# Surrogate-model predictions for materials that may not exist (not simulated directly)

amorphous SiO2/HfO2 stack with an oxide layer whose cations are 50% magnesium and 50% scandium at a combined areal density of 10.9×10¹⁴ cm⁻² by ML-r2SCAN (remark: a learned potential made the glass; this method failed a lab check; the HfO2 is largely crystalline) => threshold shift -0.256 V